Values estimated by a neural network for real and hypothetical materials.

Compound; Functional; Remark; Predicted Tauc gap [eV]
non-crystalline Se₀.₆₆Te₀.₂₉Sn₀.₀₅; ML-r²SCAN with HSE06's shift; "a learned potential made the glass; this method failed a lab check"; 0.92